Learned estimates of DFT results:

[ML-r²SCAN+rVV10] ZrSi3S8 (space group P21): shear modulus = 14.2 GPa
[ML-r²SCAN+rVV10] Ca2Tb7Zr7Zn7Pt (space group P-3m1): shear modulus = 35.4 GPa
[ML-r2SCAN meta-GGA] In2MgSe (space group R3m): shear modulus = 12.1 GPa
[ML-r2SCAN meta-GGA] Mg8Cu (space group P-62m): shear modulus = 22.8 GPa
[ML-r2SCAN meta-GGA] Ca3Au2Sn3 (space group R-3m): shear modulus = 26.1 GPa
[ML-r²SCAN+rVV10] CuMoO4 (space group P2/c): shear modulus = 54 GPa
[ML-r²SCAN+rVV10] TlPF6 (space group P63/mmc): shear modulus = 8.2 GPa
[ML-r2SCAN meta-GGA] Zn3Al2Ge3P8 (space group P2): shear modulus = 53 GPa
[ML-r²SCAN+U] BaSrPu2Bi2O12 (space group P63): shear modulus = 29.3 GPa
[ML-r2SCAN meta-GGA] Sc9Ta3Pd8Ge4Si12 (space group P4mm): shear modulus = 73 GPa
[ML-r2SCAN meta-GGA] V2IrB6 (space group Pmmn): shear modulus = 220 GPa
[ML-r2SCAN meta-GGA] CaCd3Bi2Cl14 (space group P21): shear modulus = 7.6 GPa
[ML-r2SCAN meta-GGA] Sr4Mg3AlP4Ru4 (space group C2): shear modulus = 38.2 GPa
[ML-r2SCAN meta-GGA] RhIrPt (space group Cmcm): shear modulus = 136 GPa
[ML-r2SCAN meta-GGA] NaBa3Y(PO4)3F (space group I-4): shear modulus = 37.6 GPa
[ML-r2SCAN meta-GGA] Ba3ZrMg4 (space group P4/mmm): shear modulus = 14.2 GPa
[ML-r2SCAN meta-GGA] NbV2Si6 (space group C222): shear modulus = 158 GPa
[ML-r2SCAN meta-GGA] Sc4PdTe (space group P21/m): shear modulus = 32.3 GPa
[ML-r2SCAN meta-GGA] CaAl2O4 (space group Pna21): shear modulus = 53 GPa
[ML-r2SCAN meta-GGA] Mg2CdTe3 (space group Cmc21): shear modulus = 13.4 GPa
[ML-r²SCAN+rVV10] BaBi2S4 (space group Cmcm): shear modulus = 25.4 GPa
[ML-r2SCAN meta-GGA] Li3Er4AgO8 (space group P21/c): shear modulus = 47.6 GPa
[ML-r2SCAN meta-GGA] Mn6Nb2Ga7OsF40 (space group P-1): shear modulus = 27.3 GPa
[ML-r2SCAN meta-GGA] ScZr3P4 (space group P2/c): shear modulus = 81 GPa